Estimated by a model fitted to DFT

Calculations on the cubic HoTe (100)/tetragonal AgIn₅Se₈ (001) interface with ML-r2SCAN+rVV10 (remark: this method failed a lab check: work of separation) yield a work of separation of 0.88 J m⁻².
With ML-r2SCAN+rVV10, we obtain for P4/mmm FePt(001) on I4/mcm TiSb2(101) a work of separation of 3.57 J m⁻².
Calculations on the tetragonal TiH₂ (101)/cubic LaSb (100) interface with ML-r2SCAN+rVV10 yield a work of separation of 1.17 J m⁻².
Calculations on the tetragonal Nb₃B₂ (111)/tetragonal Ta₂Ni (110) interface with ML-r2SCAN+rVV10 yield a work of separation of 5.13 J m⁻².
Calculations on the hexagonal LaCu₂ (101̄1)/hexagonal GaN (112̄0) interface with ML-r2SCAN+rVV10 (remark: this method failed a lab check: work of separation) yield a work of separation of 1.77 J m⁻².
With ML-r2SCAN+rVV10, we obtain for the C15 ZrW₂ (110)/cubic PbTe (110) interface (remark: this method failed a lab check: work of separation) a work of separation of 2.2 J m⁻².
With ML-r2SCAN+rVV10, we obtain for La (111) deposited on Re-ended rhenium diboride-structured ReB₂ (0001) (remark: this method has passed no lab check, and failed one on pairs that react) a work of separation of 3.13 J m⁻².
Calculations on the cubic LaRu₂ (111)/hexagonal Zn (101̄0) interface with ML-r2SCAN+rVV10 yield a work of separation of 2.61 J m⁻².
With ML-r2SCAN+rVV10, we obtain for the cubic BaSnO₃ (100)/tetragonal Cu₂ZnSnSe₄ (100) interface a work of separation of 0.41 J m⁻².
With ML-r2SCAN+rVV10, we obtain for the hexagonal TaB₂ (101̄2)/trigonal Ta₂C (0001) interface a work of separation of 4.91 J m⁻².
Calculations on the tetragonal Ni₂B (101)/tetragonal AlInAs₂ (100) [zincblende (110)] interface with ML-r2SCAN+rVV10 (remark: this method failed a lab check: work of separation) yield a work of separation of 2.55 J m⁻².
With ML-r2SCAN+rVV10, we obtain for Pm-3m CoGa(110) on I4/mcm Mo5Si3(110) a work of separation of 3.66 J m⁻².
With ML-r2SCAN+rVV10, we obtain for Ag(111) on ZnAl2O4(001) (spinel structure) (remark: this method failed a lab check: a work of adhesion's change between two substrates) a work of separation of 0.72 J m⁻².
Calculations on the fcc Pt (100)/Heusler Co₂MnSn (110) interface with ML-r2SCAN+rVV10 yield a work of separation of 4.5 J m⁻².
With ML-r2SCAN+rVV10, we obtain for the cubic La (111)/hexagonal Sr (101̄1) interface a work of separation of 1.1 J m⁻².
Calculations on the hexagonal Ta₂AlC (0001)/rhombohedral Sr₃P₂O₈ (0001) interface with ML-r2SCAN+rVV10 (remark: this method failed a lab check: work of separation) yield a work of separation of 0.53 J m⁻².
With ML-r2SCAN+rVV10, we obtain for Im-3m Fe(110) on I4/mmm TiH2(101) a work of separation of 3.66 J m⁻².
Calculations on Pm-3m NdCd(100) on Pm-3m HoTl(111) with ML-r2SCAN+rVV10 yield a work of separation of 2.14 J m⁻².
Calculations on the antifluorite Rh₂P (110)/B2 ErMg (110) interface with ML-r2SCAN+rVV10 yield a work of separation of 3.84 J m⁻².
Calculations on the hexagonal Dy (101̄0)/CsCl-type PrHg (111) interface with ML-r2SCAN+rVV10 yield a work of separation of 2.18 J m⁻².
Calculations on the hexagonal Tc (101̄1)/cubic CoSi (110) interface with ML-r2SCAN+rVV10 yield a work of separation of 4.39 J m⁻².
With ML-r2SCAN+rVV10, we obtain for the cubic Ca₃SnO (110)/orthorhombic BaTiO₃ (010) interface a work of separation of 0.95 J m⁻².
With ML-r2SCAN+rVV10, we obtain for the α-Ga (100)/orthorhombic Cu₂SnTe₃ (101) interface a work of separation of 0.95 J m⁻².
With ML-r2SCAN+rVV10, we obtain for the kesterite Cu₂ZnGeTe₄ (001)/cubic NaBr (100) interface a work of separation of 0.33 J m⁻².
With ML-r2SCAN+rVV10, we obtain for the C49 ZrSi₂ (021)/hexagonal Co (0001) interface a work of separation of 3.48 J m⁻².
With ML-r2SCAN+rVV10, we obtain for the hexagonal Ta₄AlC₃ (0001)/orthorhombic NiSi (001) interface a work of separation of 4.12 J m⁻².
Calculations on the L12 NbRh₃ (100)/fcc Ni (111) interface with ML-r2SCAN+rVV10 yield a work of separation of 5 J m⁻².
Calculations on P4/nmm AgLaOS(001) on F-43m TaRuSb(100) with ML-r2SCAN+rVV10 yield a work of separation of 2.03 J m⁻².
Calculations on the c-BN (110)/spinel ZnRh₂O₄ (110) interface with ML-r2SCAN+rVV10 yield a work of separation of 1.8 J m⁻².
With ML-r2SCAN+rVV10, we obtain for the cubic BP (110)/tetragonal CuAlSe₂ (110) interface a work of separation of 1.19 J m⁻².
Calculations on Pm-3m FeRh(110) on Pbca ZnAs(100) with ML-r2SCAN+rVV10 (remark: this method failed a lab check: work of separation) yield a work of separation of 1.9 J m⁻².
With ML-r2SCAN+rVV10, we obtain for the hexagonal Hf (101̄1)/orthorhombic Hf₃AlN (001) interface a work of separation of 4.42 J m⁻².